Estimates, from a fitted model

For each compound: ML-estimated thermal conductivity λ [W/(m K)]; ML-estimated melting point [K]
ZrCl0.25Br2.85: 0.99 821
InIO: 2.81 1173
Li2Na2Te8Ag3Bi3: 0.372 882
ZnBaB2O5: 2.44 1296
Mg3LiScTe5: 1.32 1344
rhombohedral Cu3YS3 (R-3): 1.32 1402
Tl3AsO3: 0.77 678
KTlSi: 2.22 848
Zn9Ge3As10: 2.78 1138
hexagonal Al0.81B0.19N (P6_3mc): 12.7 2165
SnTiS4: 2.11 1117
CuNbTe2: 2.15 1323
Gd0.01Ho1.99S3: 1.92 1938
LaH6B3C6N6O3: 3.16 773
Al3YBa4O10: 1.46 2021
CuCo0.4Sn1.6S4: 1.07 1060